{"formula": "K2B4N5H", "sg": "Pnma", "case": "interstitial K", "xc": "ML-r2SCAN with HSE06 band edges", "remark": "further charges may be stable", "(0/−1) acceptor level above the valence band [eV]": 3.9}
{"formula": "junction between Zn0.3125Mg0.6875S0.9375Te0.0625 and Sn0.125Si0.875, pseudomorphic on GaAs(001)", "xc": "ML-HSE06+SOC", "remark": "this method failed a lab check", "valence band lineup (Zn0.3125Mg0.6875S0.9375Te0.0625 measured from Si0.875Sn0.125) [eV]": -1.7}